Na3NpMo2O10 (P-1); ML-r2SCAN+U; predicted bandgap 1.92 eV
CaTi₂N₃ (Immm, No. 71), (012) surface plane; ML-r²SCAN; ΔE_H* (r2SCAN) -0.65 eV
Hf₂V (I4/mcm, No. 140); ML-r²SCAN; electrical resistivity at 300 K 127 uOhm cm
R-3m RbHoO2(0001) on P42/mnm ZrO2(100); ML-r2SCAN+rVV10 with HSE06 band edges (remark: 4f levels left out); VBO (RbHoO₂ relative to ZrO₂) 4.08 eV
Ti2Cu3 on 6H-SiC(0001); ML-r2SCAN with HSE06 band edges (remark: this method failed a lab check); n-SBH 0.95 eV
ordered Mg₀.₇₅Zn₀.₂₅ScAu (Fmm2, No. 42); ML-r²SCAN; shear modulus G 31.8 GPa
La₂Al₃Au₃ (Pnma, No. 62), (001) surface plane; ML-PBEsol; E_vac − EF 3.49 eV
a-Sc₀.₈Pr₀.₂O₁.₅/Si gate stack; ML-r2SCAN with hybrid band edges (remark: a learned potential made the glass; this method failed a lab check; 4f levels left out); conduction band offset (CBO, Sc₀.₈Pr₀.₂O₁.₅ relative to Si) 1.68 eV